# Machine-learning estimates (not calculations)

When Gd2CO5 in Cmcm is calculated with ML-r2SCAN, the conduction-band effective mass is 3.2 m_0.
When ordered Cd0.25Zn0.75O in P3m1 is calculated with ML-r²SCAN, without spin-orbit coupling, over all directions, the conduction-band effective mass is 0.161 m_0.
We ran ML-r2SCAN on SrGeF6 in P1 and found that its conduction-band effective mass is 0.66 m_0.
When BaMgAsH in P4/nmm is calculated with ML-r2SCAN, the conduction-band effective mass is 0.38 m_0.
We ran ML-r²SCAN+rVV10 on MgS2O6·6H2O in P-1 and found that its conduction-band effective mass is 0.55 m_0.
We ran ML-r²SCAN+rVV10 on Cs7Rb22CaYBr34 in P2_1 and found that its conduction-band effective mass is 0.44 m_0.
We ran ML-r2SCAN on GeNb2O7 in Cm and found that its conduction-band effective mass is 1.07 m_0.
We ran ML-r²SCAN+rVV10 on In3PTe2Se in P21212 and found that its conduction-band effective mass is 0.114 m_0.